Values estimated by a neural network for real and hypothetical materials:

Crystal	Theory	Remark	Result
In<sub>0.125</sub>Al<sub>0.1875</sub>Ga<sub>0.6875</sub>N/Mg<sub>0.1875</sub>Cd<sub>0.1875</sub>Zn<sub>0.625</sub>O on ZnO(0001)	ML-HSE06 with spin–orbit coupling	this method failed a lab check	conduction band offset ΔE<sub>c</sub> (positive if lower in In<sub>0.125</sub>Al<sub>0.1875</sub>Ga<sub>0.6875</sub>N) -0.41 eV
Si<sub>0.6875</sub>Ge<sub>0.3125</sub>/Si<sub>0.9375</sub>Ge<sub>0.0625</sub> on Si<sub>0.75</sub>Ge<sub>0.25</sub>(001)	ML-HSE06 with spin–orbit coupling	this method failed a lab check	conduction band offset ΔE<sub>c</sub> (positive if lower in Si<sub>0.6875</sub>Ge<sub>0.3125</sub>) -0.19 eV
Al<sub>0.75</sub>Ga<sub>0.25</sub>P/AlAs<sub>0.5625</sub>P<sub>0.4375</sub> on Al<sub>0.75</sub>Ga<sub>0.25</sub>P(001)	ML-HSE06 with spin–orbit coupling	this method failed a lab check	conduction band offset ΔE<sub>c</sub> (positive if lower in Al<sub>0.75</sub>Ga<sub>0.25</sub>P) -0.09 eV
In<sub>0.375</sub>Ga<sub>0.625</sub>As<sub>0.5</sub>P<sub>0.5</sub>/ZnS<sub>0.25</sub>Se<sub>0.75</sub> on AlAs(001)	ML-HSE06 with spin–orbit coupling	this method failed a lab check	conduction band offset ΔE<sub>c</sub> (positive if lower in In<sub>0.375</sub>Ga<sub>0.625</sub>As<sub>0.5</sub>P<sub>0.5</sub>) 0.21 eV